Properties predicted by machine learning for real and hypothetical materials (not calculations)

1. V-Mo-Cr compound V3Mo2Cr in Cmmm, single Mo ↔ Cr site swap, charge: 0: ML-r²SCAN energy to exchange two nearby atoms -0.14 eV
2. Co-Rh-Pt compound CoRh4Pt in P4/mmm, single Pt ↔ Co site swap, charge: 0: ML-r²SCAN energy to exchange two nearby atoms -0.06 eV